Estimates, from a fitted model

# ML-estimated band gap [eV]
Pb0.89Sr0.11S (space group Fm-3m) | 0.9
Li2Dy2Ti3O10 | 3.5
LuHO2 | 5.7
Na1.2Ag0.8S | 2.2
K2Bi2Ti3O10 | 3.2
BaSiS4Cd | 3.7
NdCuSeO | 2.7
BiOBr0.74I0.26 | 2.0
TlAs0.16Sb0.84Se2 | 1.0
Zn2PtN2 | 1.1
Ca5Ti2N6 | 2.3
CrO0.87S0.13Br | 1.8
Gd0.1CuBi0.9SO | 1.2
Cu2Sn0.5Ge0.5Se3 | 0.76
CsSmTe2 | 2.2
SnTeO | 0.9
Cu2SnGeSe2S2 | 1.5
K2Na0.06Zr1.94S2O11 | 5.3
Ag0.85Cu0.15SbSe2 (space group Fm-3m) | 0.9
ZrSe1.88O0.12 | 1.1
Be0.23Mg0.77O | 7.9
Mn0.66Fe0.34Sn3Pb2S8 | 1.1
Ca0.6Mg0.4F2 (space group Fm-3m) | 11.3
Al2SnO5 | 5.4